| Formula | Space group | Functional | Remark | Result |
|---|---|---|---|---|
| hexagonal Ho (0001) grown on trigonal BaMg₂As₂ (0001) | - | ML-r2SCAN+rVV10 | this method failed a lab check | work of separation 1.59 J/m² |
| La₂Hf₂O₅S₂ | I4/mmm, no. 139 | ML-DD-RSH-CAM with spin-orbit coupling | - | estimated band gap 4.14 eV |